Machine-learned estimates follow: all values approximate what the named method would give, and none is a calculation or measurement. Some random noise has been added.

For Ni at an interstitial site at the interface of NbB2 on Si(110) (remark: an idealized interface), surrogate r2SCAN gives the interfacial segregation energy as -1.9 eV.
Modelling a vacancy decorated with two Be on adjacent substitutional sites in Si (Fd-3m) with one Pt atom in an interstitial position attached with surrogate HSE06, one finds that the incremental binding energy (separate cluster and interstitial minus the combined complex, all neutral) is about 4.23 eV.
At the surrogate r2SCAN level, the best-site segregation energy (interface minus semiconductor interior) for Be at a site normally held by Ge at the junction of Sb and Ge(001) (remark: an idealized interface) is about -1.0 eV.
The surrogate HSE06 data give the binding energy (separated minus paired, all defects neutral) for a defect pair in Hf0.5Zr0.5O2 in hafnia's polar orthorhombic form, with Hf and Zr in alternate (001) planes with the W-on-Hf substitution next to a single Sr atom replacing Zr as 1.88 eV.
Turning to a complex of interstitial Au and In on the Si sublattice at nearest-neighbour separation in SiGe, ordered as zinc blende (the real alloy is random) (remark: all defects neutral), the surrogate HSE06 binding energy amounts to about 1.3 eV.
The pair stabilization energy (energy saved by combining two neutral defects into a neutral complex) for one F atom in an interstitial position paired with Mg substituting for Zn at nearest-neighbour distance in zinc-blende ZnTe, according to surrogate HSE06, is 1.4 eV.
For Sc2O3 (Ia-3) in which an empty O lattice site has captured an extra Pt atom between lattice sites, we find the surrogate HSE06 pair dissociation energy (energy needed to split the neutral pair into isolated neutral defects) to be 4.0 eV.
The surrogate r2SCAN functional places the work of separation (relaxed, with the impurity staying on whichever surface gives the lower energy) for an interface holding 1/3 ML of Cr between Al(111) and Ti-ended TiB2(0001) (aluminium diboride structure) (remark: not checked against measurements) at 4.14 J/m2.
For Sb(0001)/CuAl2-type W2B(101) with F at a coverage of 2.33 ML between film and substrate (remark: not checked against measurements), surrogate r2SCAN gives the relaxed separation work as about 0.1 J/m2.
The predicted segregation energy (final minus initial energy as the dopant leaves the semiconductor interior for the best interface site) for an interface between EuSi2 (ThSi2 type) and SiGe(001) containing the Pd_i defect (remark: an idealized interface), using surrogate r2SCAN, is -2.0 eV.
The surrogate HSE06 functional places the neutral-pair binding energy for Na substituting for In with the Bi-on-O substitution as its nearest neighbour in InGaZnO4 (P2/m) at about 3.6 eV.
If surrogate r2SCAN is used for the V3Ge/SiGe(001) heterointerface hosting an extra Mo atom between lattice sites (remark: an idealized interface), the resulting best-site segregation energy (interface minus semiconductor interior) is about -2.2 eV.
Estimated impurity-modified work of separation for TiN(001) deposited over 8.2e14 atoms/cm² of Mg on Mo-ended CuAl2-type Mo2B(001) (remark: this method has passed no lab check, and failed one on pairs that react) (surrogate r2SCAN+rVV10): 1.75 J/m².
For a system consisting of a substitutional W atom as a nearest neighbour of one Na atom in an interstitial position in Ge (Fd-3m) (remark: all defects neutral), the surrogate HSE06 pair binding energy is about 1.5 eV.
According to surrogate HSE06, the association energy (energy released on pairing, with all species neutral) for a defect pair in CeO2 with Sb substituting for Ce next to the V_O defect equals 1.4 eV.
